ML estimates for materials that may not exist (not calculations).

[ML-r2SCAN+rVV10 with HSE06 band edges] CoSi2 (111) contact to single-layer PdSe2 (remark: this method failed a lab check): electron Schottky barrier = 1.0 eV
[an ML model of a learned potential] amorphous As-Sb-Te (19 at.% Sb and 14 at.% Te, balance As): density ρ = 5.3 g/cc
[an ML model of a learned potential] amorphous tellurium aluminum oxide (Te0.61Al0.39O1.805): density ρ = 4.1 g/cc
[ML-r2SCAN+rVV10 with HSE06 band edges] orthorhombic Ba3Ge4Te (space group #62), barium antisite on the germanium site, defect formation energy minimized over growth conditions (remark: further charges may be stable): midgap formation energy = 2.2 eV
[ML-r2SCAN+rVV10 with HSE06 band edges] MgGa2O4 (001) covered by Pd (111): electron Schottky barrier = 2.1 eV
[ML-DD-RSH-CAM] hexagonal CaCuAs (space group #194), hydrogen interstitial (remark: further charges may be stable): transition level ε(-/0) measured from the VBM = 0.0 eV
[ML-r2SCAN+rVV10] Hf8Te3S9 (space group R-3), (01-12) surface: surface formation energy = 0.8 J m⁻²
[ML-r²SCAN] triclinic ReHf7O16 (space group #1): shear elastic modulus = 110 GPa